Neural-network predictions for real and hypothetical materials.

ML-HSE06 run on potassium tin phosphide KSnP (space group R3m) finished: predicted band-gap energy = 1.4 eV